Output of a DFT surrogate for materials that may not exist (not calculations).

compound; symmetry; system; functional; remark; result
Nb2CuHgO7; P63/mmc, hexagonal; -; ML-r²SCAN+U; -; bulk modulus 156 GPa
BaMg2Sb2; P-3m1; (10-12) surface, from the bulk band edges; ML-HSE06; -; ionization potential 4.16 eV
CaCd2ZnS4; I-4, tetragonal; -; ML-r²SCAN+rVV10; -; mean lattice thermal conductivity with one isotope of each element at 300 K by the Boltzmann equation in r2SCAN 3.3 W/(m K)
junction between Si0.8125Ge0.0625Sn0.125 and AlAsP (P fraction 0.3125), coherently strained to (001)-oriented Si; -; -; ML-HSE06 + SOC; this method failed a lab check; hole barrier from the first layer into the second 0.82 eV
SrSnO3(010) [Pnma]/RhF3(01-12) [R-3c] stack; -; -; ML-r²SCAN+rVV10 with HSE06 band edges; -; valence offset (film less substrate) 0.03 eV
Cs2MgI4; I4/mmm; -; ML-r²SCAN+rVV10; -; mean electron mass 0.40 electron masses
Y3GaO6; Cmc21, orthorhombic; -; ML-HSE06; -; static permittivity 13.3
ZrSi7O16; Immm, orthorhombic; -; ML-HSE06; -; electronic permittivity 3.42
Li3BaCuSe3; P4/mmm; -; ML-r2SCAN; -; bulk modulus 43.9 GPa
Ca3AgIn12; P4/mmm, tetragonal; -; ML-r2SCAN; -; estimated band gap 0.00 eV
AgMn2Se4; Pmm2, orthorhombic; -; ML-r²SCAN+rVV10; without LO-TO splitting; top optical phonon 248 cm⁻¹
Sb12TeSe12S3; I41md; -; ML-GW (G0W0@HSE06); -; estimated band gap 0.69 eV